Crystal & Space group & Case & Method & Remark & Result \\
\hline
amorphous As13Ta19Se39S29 & - & - & ML-DFT (r2SCAN) & a learned potential made the glass & ε$_s$ 12.9 \\
MgSe0.125Te0.875/Hg0.125Cd0.875Te on Hg0.25Cd0.75Te(001) & - & - & ML-HSE06 with spin–orbit coupling & this method failed a lab check & E$_v$(first layer) - E$_v$(second layer) -0.72 eV \\
Co1 S2 Sc1 & P-3m1 & - & ML-DFT (r2SCAN) & - & B$_0$ 98 GPa \\
F6 K1 Rh1 Zn1 & Imma & - & ML-DFT (r2SCAN) & - & electron effective mass m* 2.42 m0 \\
orthorhombic AlO$_2$H(100) with a cubic NiMnSb(111) overlayer & - & - & ML-r²SCAN+rVV10 with HSE06 band edges & this method failed a lab check & Schottky barrier Φ$_n$ 2.79 eV \\
trigonal CaMg$_2$As$_2$(0001) with a cubic Pt(100) overlayer & - & - & ML-r²SCAN+rVV10 with HSE06 band edges & this method failed a lab check & Schottky barrier Φ$_n$ 0.83 eV \\
Cl5 Hg1 La1 Li2(0001) & R-3m & - & ML-r²SCAN+D4 & - & IP 6.64 eV \\
LaCo2Ge & P63/mmc & (21-30) surface & ML-DFT (r2SCAN) & - & surface formation energy 1.35 J m⁻² \\
TiSn on amorphous HfSiO4 & - & - & ML-DFT (r2SCAN) & a learned potential made the glass; this method failed a lab check & effective metal work function 4.25 eV \\
Ag1 Nb6 Te1(012) & Cmcm & - & ML-BEEF-vdW, on RPBE's structures & - & energy of adsorption E$_{ad}$ of nitrogen at the BEEF-vdW level -2.28 eV \\
amorphous As15Sb12Se73 & - & - & ML-r²SCAN with HSE06's shift & a learned potential made the glass; this method failed a lab check & predicted Tauc-plot optical bandgap 1.36 eV \\
Co(0001)/NaTaO$_3$(001) stack & - & - & ML-r²SCAN+rVV10 & this method failed a lab check & separation work 1.19 J m⁻² \\
a-In$_{21}$Al$_{17}$Te$_{32}$Se$_{30}$ (at.%) & - & - & ML-r²SCAN+rVV10 & a learned potential made the glass & E-modulus 28.3 GPa \\
In6 La2 Zn3 & P-62m & - & ML-DFT (r2SCAN) & - & ω$_p$ 2.91 eV \\
CeTl2Cd & Cmcm & - & ML-DFT (r2SCAN) & - & ρ(300 K) 56 μΩ cm \\
In$_{0.125}$Al$_{0.875}$As$_{0.5}$Sb$_{0.5}$–Cd$_{0.0625}$Mg$_{0.9375}$S$_{0.4375}$Se$_{0.5625}$ heterointerface (substrate: InP(001)) & - & - & ML-HSE06 with spin–orbit coupling & this method failed a lab check & E$_v$(first layer) - E$_v$(second layer) 2.14 eV \\